Estimates, from a fitted model

Columns: ML-estimated Young's modulus [GPa]; ML-estimated shear modulus μ [gigapascals]; ML-estimated thermal conductivity [W m⁻¹ K⁻¹]
AuEuBaN = 59 23.0 1.39
Ti0.92Hf0.08C0.14N0.77 [Fm-3m, no. 225] = 444 187 32.9
Zr2Lu2O7 [Fd-3m, no. 227] = 237 93 1.82
ZrC0.47O0.47 = 298 122 33.8
In3AlBN = 104 41.9 6.8
NMgCdGe = 102 40.9 13.7
Al0.72Sn0.08Co6.32W0.88 = 256 97 17.2
Nb1.97Pd2Sn1.03 = 149 53 10.2
PNbCr2O8 = 200 79 4.07
NaAl0.99Ga0.01Si = 55 22.8 4.18
NbTiZrHfC5N = 460 190 17.3
Hf4NbCN4 = 415 170 23.4
NbGe = 234 90 15.6
Ni2TiMgP2 = 203 78 3.27
Cr2S = 158 63 5.7
Al0.8Co6.32W0.704P0.176 = 250 93 13.4